According to ML-DFT (r2SCAN), Ba2Mg2GeSi (space group P4mm) has a Debye temperature of 265 K.

According to ML-DFT (r2SCAN), Ti2Ga5 (space group P4/mbm) has a Debye temperature of 441 K.